Estimates, from a fitted model

For each compound: ML-estimated band gap [electronvolts]; ML-estimated thermal conductivity κ [W/(m K)]
R3 Li2SiTeO6 = 5.12 4.40
Bi1 Ge1 K1 Se4 = 1.45 0.58
Br3 Mn4 P2 = 2.16 2.05
B1 Ca3 O3 Sb1 = 2.77 3.19
HfSSe = 1.51 6.0
Cd4 O6 Sn1 = 2.41 3.90
Fe4.06Co4.94S8 = 0.51 4.38
Fe0.75S0.55Ga0.25P0.45 = 0.26 5.4
cubic Cs0.8K0.2I (Pm-3m, No. 221) = 5.85 0.75
rhodium bromide (RhBr3) = 1.50 1.96
cesium hexafluorostannate(IV) (Cs2SnF6) = 7.80 1.68
Ga2SnGeS5.4Se0.6 = 2.19 1.01
I1 O1 = 2.46 2.23
O0.98S0.02 = 3.47 2.07
Eu1 H1 K2 S4 Zn1 = 2.02 1.38
orthorhombic Sr3Ge0.11Si0.89O (Pnma, No. 62) = 0.81 0.91